All values below are estimates from a machine-learned model of what the named method would give, not calculations or measurements. Some random noise has been added.

Based on ML-estimated HSE06, the binding energy (> 0 is attractive) for neutral pair from neutral constituents for the S-H pair (Sᵢ–Hᵢ) in rutile TiO₂ is estimated at 1.2 eV.
Entry for Ge on B's site next to interstitial Pd in h-BN (P63/mmc): ML-estimated HSE06 complex binding energy (neutral defects, positive means attraction) = 1.9 eV.
For Sb_C-H_C in cubic diamond (carbon), we find the ML-estimated HSE06 binding energy (positive if they attract) (between neutral defects) to be 9.3 eV.
As for a complex of an added titanium atom on top of the layer and bromine occupying one S site at nearest-neighbour separation in single-layer MoS2 (remark: all defects neutral), the defect-pair binding energy with ML-estimated HSE06 comes out at about 3.2 eV.
Result for a complex of the Al interstitial and C at the N position in wurtzite GaN (P6<sub>3</sub>mc, No. 186), ML-estimated HSE06 level, pair binding energy (energy cost of separating the pair) for neutral pair from neutral constituents: about 3.4 eV.
Here the binding energy of the complex (neutral defects, positive = bound) for the Cd_Hf–V_O complex in HfZrO₄ (Pc, No. 7, an ordered alloy) is given by ML-estimated HSE06 as 5.64 eV.
What does ML-estimated HSE06 give for the binding energy Eb (positive if bound) for neutral defects of a Ta(Si)-Cu(i) pair in zircon (ZrSiO4)? 0.3 eV.
For the E_bind (neutral defects, positive = bound) of nickel replacing zinc neighboring the nickel interstitial (Ni_Zn–Niᵢ) in ZnTe, ML-estimated HSE06 yields 1.2 eV.
Next is N_i-Hf_C in diamond (C), where ML-estimated HSE06 puts the E_b (energy cost of separating the pair) for neutral pair from neutral constituents at 2.6 eV.
The value we adopt for the ML-estimated HSE06 binding energy Eb (energy released on pairing) for neutral defects of the bismuth–aluminum complex (Bi_F–Al_i) in CaF2 (calcium fluoride) (Fm-3m) is 3.8 eV.
The short answer is that the ML-estimated HSE06 binding energy of the complex (neutral defects, isolated defects minus complex) for an In–H defect pair (In_B–H_i) in B1 N1 (#216) is about 0.8 eV.
For the aluminum–carbon complex (AlCd–CTe) in CdTe, ML-estimated HSE06 gives the complex binding energy for neutral pair from neutral constituents (energy released on pairing) as 2.1 eV.
Estimated pair binding energy (positive if bound) for neutral defects for Pd on B's site next to interstitial Cu in cubic BAs (F-43m) (ML-estimated HSE06): 1.6 eV.
